Values estimated by a neural network for materials that may not exist (not first-principles results):

When C$_{12}$Na$_{21}$NO$_{4}$ (P1) is calculated with ML-HSE, the estimated bandgap is 1.41 eV.
When VFe$_{2}$BiAsSe$_{6}$ (P$\bar{1}$) is calculated with ML-HSE06 with spin-orbit coupling, the estimated bandgap is 0.80 eV.
We ran ML-DD-RSH-CAM with spin-orbit coupling on K$_{2}$Sr$_{6}$HgO$_{6}$F$_{4}$ (R$\bar{3}$) and found that its estimated bandgap is 5.25 eV.
When Cs$_{4}$BiBr (Cmcm) is calculated with ML-HSE, the estimated bandgap is 0.60 eV.